According to ML-r2SCAN, an amorphous SiO$_2$–HfO$_2$ dielectric stack incorporating a layer of Sn–Pa–O with cation fractions of 75% Sn and 25% Pa (remark: a learned potential made the glass; this method failed a lab check; the HfO2 is largely crystalline) has a ΔV$_{th}$ of -0.085 V.
At the ML-r2SCAN level, SnTi3Sb4 (R-3) shows an average linear thermal expansion coefficient at room temperature of 12.3 ppm/°C.
According to ML-r2SCAN+rVV10 with HSE06 band edges, Fm-3m Na2S(111) on I-42d CuGaS2(110) has a valence-band edge of Na$_2$S above that of CuGaS$_2$ of -0.64 eV.
At the ML-r2SCAN level, La$_6$MgSi$_2$Ni$_5$Sn$_5$ (P$\bar{3}$m1) shows an intraband plasma frequency of 2.24 eV.